crystal  method  remark  W_sep [J m-2]
R-3m PtCoO2(0001) on I4/mmm Sr3Ti2O7(001)  ML-r2SCAN+rVV10  this method failed a lab check  2.00
BaTiO3(110) (P4mm) on top of CuMnAs(100) (P4/nmm)  ML-r2SCAN+rVV10  this method failed a lab check  1.23
P6/mmm VB2(10-11) on P63/mmc Ta2GaC(0001)  ML-r2SCAN+rVV10  this method failed a lab check  5.05
VRh3(111) (Pm-3m) on top of Cu(100) (Fm-3m), coincidence cell 3  ML-r2SCAN+rVV10  this method failed a lab check  3.92
AlInN2(110) (Pmc2_1) [wurtzite (10-10)] on top of InP(110) (F-43m)  ML-r2SCAN+rVV10  this method failed a lab check  1.37
AgInTe2(001) (I-42d) on top of V3Si(100) (Pm-3n)  ML-r2SCAN+rVV10  this method failed a lab check  2.37
ZrMo2(100) (Fd-3m) on top of SrHCl(001) (P4/nmm)  ML-r2SCAN+rVV10  this method failed a lab check  0.81
KI(100) (Fm-3m) on top of MgF2(100) (P4_2/mnm)  ML-r2SCAN+rVV10  this method failed a lab check  0.29